# Surrogate-model predictions (not first-principles results)

With ML-r2SCAN, we obtain for CaTiTlTcO8 (No. 12) a formation energy of -2.11 eV per atom.